Estimates for ideal, clean interfaces

ML-predicted r2SCAN+rVV10 gives SiTe2(10-10)/NaInS2(10-11) (remark: this method failed a lab check: work of separation) an ideal work of separation of 0.26 J m⁻².
ML-predicted r2SCAN+rVV10 predicts that trigonal Si3N4(10-10)/ZnAs(010) has an ideal work of separation of 2.44 J m⁻².
ML-predicted r2SCAN+rVV10 predicts that P-3m1 ZrSe2(0001) on P-3m1 SrMg2As2(0001) has an ideal work of separation of 0.5 J m⁻².
ML-predicted r2SCAN+rVV10 predicts that PdHg(101)/Bi3Se4(0001) has an ideal work of separation of 0.64 J m⁻².
ML-predicted r2SCAN+rVV10 predicts that P63/mmc Ru(10-10) on Fm-3m KF(100) (remark: this method failed a lab check: work of separation) has an ideal work of separation of 0.52 J m⁻².
ML-predicted r2SCAN+rVV10 gives PdHg(101)/ScAl3(111) an ideal work of separation of 2.81 J m⁻².
ML-predicted r2SCAN+rVV10 gives HgF2(111)/LiC(101) an ideal work of separation of 0.86 J m⁻².
ML-predicted r2SCAN+rVV10 gives HgIn(01-12)/Pt2Si(101) an ideal work of separation of 1.95 J m⁻².
ML-predicted r2SCAN+rVV10 predicts that Ni3Si(111)/MgI2(0001) (remark: this method failed a lab check: work of separation) has an ideal work of separation of 0.4 J m⁻².
ML-predicted r2SCAN+rVV10 predicts that MnPt(001)/Ir(100) has an ideal work of separation of 5.52 J m⁻².
ML-predicted r2SCAN+rVV10 predicts that Fm-3m Pt(100) on Fm-3m BaTe(100) (remark: this method failed a lab check: work of separation) has an ideal work of separation of 1.82 J m⁻².
ML-predicted r2SCAN+rVV10 predicts that Pm-3m TiRe(111) on Pmc21 AlGaN2(100) [wurtzite (11-20)] (remark: this method failed a lab check: work of separation) has an ideal work of separation of 3.46 J m⁻².
ML-predicted r2SCAN+rVV10 gives hexagonal Co(0001)/PaAs2(001) an ideal work of separation of 2.78 J m⁻².
ML-predicted r2SCAN+rVV10 gives NiSi3P4(102)/Lu2Ti2O7(110) an ideal work of separation of 0.63 J m⁻².
ML-predicted r2SCAN+rVV10 predicts that Nb3S4(10-10)/Li3Sb(110) (remark: this method failed a lab check: work of separation) has an ideal work of separation of 1.22 J m⁻².
ML-predicted r2SCAN+rVV10 predicts that Sc(0001) on Al-ended Ti3AlC2(0001) (312 MAX structure) (remark: this method has passed no lab check, and failed one on pairs that react) has an ideal work of separation of 3.05 J m⁻².
ML-predicted r2SCAN+rVV10 predicts that Zr2Se(100)/Mo(100) has an ideal work of separation of 3.12 J m⁻².
ML-predicted r2SCAN+rVV10 gives BiOCl(001)/BaZrO3(110) an ideal work of separation of 0.41 J m⁻².
ML-predicted r2SCAN+rVV10 gives Pmn21 TaIrTe4(001) on P4mm BaTiO3(100) (remark: this method failed a lab check: work of separation) an ideal work of separation of 0.45 J m⁻².
ML-predicted r2SCAN+rVV10 predicts that a film of Ga(010) on Si-ended W5Si3(110) (remark: this method has passed no lab check, and failed one on pairs that react) has an ideal work of separation of 2.02 J m⁻².
ML-predicted r2SCAN+rVV10 predicts that a film of Mg(0001) on C54-structured TiSi2(111) (remark: this method has passed no lab check, and failed one on pairs that react) has an ideal work of separation of 1.45 J m⁻².
ML-predicted r2SCAN+rVV10 predicts that Ti2C(110)/SrN6(011) (remark: this method failed a lab check: work of separation) has an ideal work of separation of 3.16 J m⁻².
ML-predicted r2SCAN+rVV10 predicts that Hf3Si2(110)/Ba3W2O9(01-12) (remark: this method failed a lab check: work of separation) has an ideal work of separation of 1.99 J m⁻².
ML-predicted r2SCAN+rVV10 gives trigonal GeO2(10-10)/NaScO2(0001) an ideal work of separation of 1.26 J m⁻².
ML-predicted r2SCAN+rVV10 gives Nb3Te(110)/CdP2(110) (remark: this method failed a lab check: work of separation) an ideal work of separation of 3.37 J m⁻².
ML-predicted r2SCAN+rVV10 gives Sb2Te3(0001)/Rb2PbCl6(111) an ideal work of separation of 0.27 J m⁻².
ML-predicted r2SCAN+rVV10 gives Al(110)/Ba3As2O8(01-12) (remark: this method failed a lab check: work of separation) an ideal work of separation of 0.92 J m⁻².
ML-predicted r2SCAN+rVV10 predicts that Pm-3m HoRh(110) on I41/amd Sn(101) has an ideal work of separation of 2.26 J m⁻².
ML-predicted r2SCAN+rVV10 predicts that I-42m V3S(110) on Pm-3m TiRu(100) has an ideal work of separation of 4.91 J m⁻².
ML-predicted r2SCAN+rVV10 gives PdAs2(100)/Cr(100) an ideal work of separation of 3.07 J m⁻².
ML-predicted r2SCAN+rVV10 predicts that Co2FeGa(111)/TaAs2(20-1) has an ideal work of separation of 3.24 J m⁻².
ML-predicted r2SCAN+rVV10 predicts that I4/m Ti5Se4(100) on P42/mnm MnF2(110) (remark: this method failed a lab check: work of separation) has an ideal work of separation of 0.74 J m⁻².